# Estimates from a network trained on simulations for real and hypothetical materials

With ML-r2SCAN meta-GGA, we obtain for a neutral manganese vacancy in Ni3Mn2S2 [R-3m, #166] (Mn-rich growth conditions) a formation energy of 1.06 eV.
Calculations on ordered MgSn0.5Si0.5P2 [C2/m, #12] with ML-r2SCANh yield a static dielectric constant of 10.5.
With ML-r2SCAN+rVV10 with HSE06 band edges, we obtain for fcc Pt (100) on top of spinel MgIn2S4 (100) (remark: this method failed a lab check) an electron barrier of 0.49 eV.
With ML-r2SCAN with HSE06 band edges, we obtain for the HfOs/AlP (110) contact (remark: this method failed a lab check) an electron barrier of 0.53 eV.
With ML-HSE06 hybrid DFT, we obtain for RhPt2Au [R-3m, #166] an estimated band gap of 0.00 eV.
With ML-r2SCAN meta-GGA, we obtain for KNa2(Fe2)2 [P1, #1] an estimated band gap of 0.00 eV.
Calculations on ScGaAs6Se3S11 [P222] with ML-r2SCAN+rVV10 yield an electron effective mass of 1.24 m_e.
With ML-r2SCAN meta-GGA, we obtain for CaGeV2O8 [C2/m, #12] a hole mass of 2.18 m_e.
With ML-r2SCAN, quasi-harmonic to first order, we obtain for VCo2Ni [R-3m, #166] a mean linear thermal expansion at 300 K by r2SCAN of 10.6 10⁻⁶/K.
Calculations on the Nb6C5/Si (111) contact, with segregated Sr with ML-r2SCAN with HSE06 band edges (remark: this method failed a lab check) yield an electron barrier of 0.27 eV.
With ML-r2SCAN meta-GGA, we obtain for crystalline Nb3HfC4 on amorphous ZrO2 with 7 O/nm² between them (remark: a learned potential made the glass) a unrelaxed work of separation of 3.12 J/m².
Calculations on SrLaTcN4 [P2_1/m, #11] with ML-r2SCAN meta-GGA yield a formation energy of -0.99 eV/atom.